compound & symmetry & system & theory & remark & result \\
\hline
B14 H10 O6 Sr1 & P2/c, No. 13 & - & ML-r2SCAN+rVV10 & - & effective mass of a hole (m*$_{h}$) 5.7 m0 \\
TbCu3Sc4O12 & Im-3 & - & ML-r2SCAN+U & 4f levels left out & estimated energy gap 1.35 eV \\
MgV2SnO7 & P-1 & - & ML-r2SCAN meta-GGA & - & bulk modulus B 110 GPa \\
Al8SbAs7 & F-43m & Ca on Al's site & ML-DD-RSH-CAM & further charges may be stable & ε(0/-) − E$_{v}$ 0.48 eV \\